Task: estimate the ML-r2SCAN+U result for monoclinic Li₂MgGeO₄ (space group Pc) (at 300 K).
Answer: lattice contribution to thermal conductivity in the isotopically pure limit 16.7 W/m-K